Machine-learning estimates, not calculations

## SiC (space group F-43m), vacancy-mediated Sr_Si (V_Si partner) carrying total charge 0, 3C
estimated r2SCAN results
kinetic barrier to long-range diffusion: 4.79 eV